Estimates for ideal, clean interfaces

Fm-3m Ni(110) on P63/mmc MoS2(0001)
functional: surrogate r²SCAN+rVV10
remark: this method failed a lab check: work of separation
work of separation: 1.7 J/m²

NaI(100) [Fm-3m]/Ag₂BaSnS₄(001) [I222]
functional: surrogate r²SCAN+rVV10
work of separation: 0.25 J/m²

Hf-ended HfB₂(0001)–Zn(0001) interface
functional: surrogate r²SCAN+rVV10
remark: this method has passed no lab check, and failed one on pairs that react
work of separation: 3.13 J/m²

TiAl₃(112) [I4/mmm]/Lu(10-10) [P6₃/mmc]
functional: surrogate r²SCAN+rVV10
work of separation: 2.78 J/m²

Ca₂Al₂O₅(010) [Ima2]/CoCr₂O₄(110) [Fd-3m]
functional: surrogate r²SCAN+rVV10
work of separation: 2.03 J/m²

Sr-ended SrHfO₃(010)–Ce(001) interface
functional: surrogate r²SCAN+rVV10
remark: this method failed a lab check: a work of adhesion's change between two substrates
work of separation: 1.28 J/m²

SrTl(110) [Pm-3m]/Pd₃Sn(111) [Pm-3m]
functional: surrogate r²SCAN+rVV10
work of separation: 2.06 J/m²

Sr(0001) [P6₃/mmc]/MgS(100) [Fm-3m]
functional: surrogate r²SCAN+rVV10
remark: this method failed a lab check: work of separation
work of separation: 0.75 J/m²